formula & symmetry & method & solar absorptance of an opaque sample [%] \\
\hline
Ba6NiPd2Au & R3 & ML-r²SCAN & 50.5 \\